Estimated by a model fitted to DFT

The Fe–In complex (FeTi–InSr) in tetragonal strontium titanate in I4/mcm, #140 was studied in ML-HSE06, where its E_bind (neutral pair from neutral constituents, isolated defects minus complex) equals 2.54 eV.
Within estimated HSE06, the Ga–Se complex (GaW–SeS) in tungstenite (tungsten disulfide) in P6₃/mmc, #194 is found to have an E_bind (neutral pair from neutral constituents, isolated defects minus complex) of 0.06 eV.
The Zn–Cl complex (Zn_In–Clᵢ) in zinc-blende indium phosphide was studied in ML-HSE06 (remark: shallow levels aren't counted), where its (0/2−) defect level above the top of the valence band equals 1.27 eV.
Within estimated HSE06, the Ba–Sr complex (BaGa–SrGa) in ZB gallium arsenide is found to have an E_bind (Ba_Ga• + Sr_Ga′ -> (Ba_Ga-Sr_Ga)×, isolated defects minus complex) of 0.59 eV.
Be on C's site next to P on Si's site in 3C-SiC in F-43m was studied in estimated HSE06 (remark: shallow levels aren't counted), where its (0/1−) defect level above the top of the valence band equals 1 eV.
Within estimated HSE06, the Lu–Fe complex (Lu_Hf–Feᵢ) in monoclinic hafnium oxide is found to have an E_bind (Lu_Hf′ + Feᵢ•••• -> (Lu_Hf-Feᵢ)•••, isolated defects minus complex) of 1.22 eV.
F on O's site next to In on Zr's site in monoclinic ZrO2 in P21/c was studied in ML-HSE06, where its E_bind (F_O× + In_Zr′ + e⁻ -> (F_O-In_Zr)′′, isolated defects minus complex) equals 0.75 eV.
The Be–Mo complex (BeAl–MoAl) in corundum (alumina) was studied in estimated HSE06 (remark: shallow levels aren't counted), where its (0/1−) defect level above the top of the valence band equals 4.89 eV.
Within ML-predicted HSE06, the In–N complex (In_Al–Nᵢ) in wurtzite aluminum nitride in P6₃mc, #186 is found to have an E_bind (Fermi energy at mid-gap, isolated defects minus complex) of -0.08 eV.
Within ML-predicted HSE06, As on Si's site next to I on O's site in alpha-quartz SiO2 in P3221 (remark: shallow levels aren't counted) is found to have a (1+/0) defect level above the top of the valence band of 3.01 eV.
The Mg–Ta complex (MgMo–TaMo) in 2H-molybdenum disulfide was studied in ML-predicted HSE06, where its E_bind (Mg_Mo′ + Ta_Mo′ -> (Mg_Mo-Ta_Mo)′′, isolated defects minus complex) equals -0.27 eV.
Within ML-predicted HSE06, the S–Sc complex (SO–ScIn) in bixbyite indium oxide is found to have an E_bind (Fermi level at the host's own trapped hole's level, isolated defects minus complex) of 0.2 eV.
The As–Ru complex (AsGe–RuGe) in diamond-cubic germanium in Fd3̄m, #227 was studied in ML-HSE06, where its E_bind (neutral pair from neutral constituents, isolated defects minus complex) equals 0.45 eV.
Within estimated HSE06, the Al–Be complex (AlSi–BeSi) in disilicon dinitride oxide in Cmc2₁, #36 (remark: shallow levels aren't counted) is found to have a (2−/3−) defect level above the top of the valence band of 3.05 eV.
Within ML-predicted HSE06, the Sn–K complex (Sn_Ge–Kᵢ) in zinc-blende SiGe (chemically ordered alloy) is found to have an E_bind (Fermi energy at the valence band edge, isolated defects minus complex) of 0.11 eV.
Within ML-HSE06, the Be–Si complex (BeZr–SiO) in HZO in Pc, #7 (chemically ordered alloy) is found to have an E_bind (Fermi energy at mid-gap, isolated defects minus complex) of 4.44 eV.
Y diffusing interstitially in silicon in Fd3̄m, #227 (diamond-cubic, q=+3) was studied in ML-estimated HSE06, where its migration barrier equals 1.4 eV.
As on N's site next to a vacancy of N in β-Si3N4 in P63/m was studied in ML-estimated HSE06 (remark: shallow levels aren't counted), where its (2−/3−) defect level above the top of the valence band equals 5.28 eV.
Within surrogate HSE06, B on Ge's site next to Mg on Ge's site in alpha-quartz GeO2 in P3121 (remark: shallow levels aren't counted) is found to have a (1+/0) defect level above the top of the valence band of 0.94 eV.
Vacancy-mediated Cu diffusion on the Ag sublattice in silver in Fm3̄m, #225 (fcc) was studied in surrogate r²SCAN, where its migration barrier equals 0.63 eV.
Within ML-predicted HSE06, the S–vacancy complex (SO–VAl) in rhombohedral lanthanum aluminate is found to have an E_bind (neutral pair from neutral constituents, isolated defects minus complex) of 4.4 eV.
Within estimated HSE06, the I–Li complex (I_O–Liᵢ) in B4 zinc oxide is found to have an E_bind (Fermi energy at mid-gap, isolated defects minus complex) of -0.27 eV.
The Na–Be complex (Na_Mg–Beᵢ) in rock-salt magnesium oxide was studied in ML-estimated HSE06 (remark: shallow levels aren't counted), where its (1+/1−) defect level above the top of the valence band equals 5.89 eV.
Vacancy-mediated Li diffusion on the B sublattice in boron nitride in F4̄3m, #216 (zinc-blende, q=-5) was studied in ML-predicted r²SCAN, where its migration barrier equals 3.02 eV.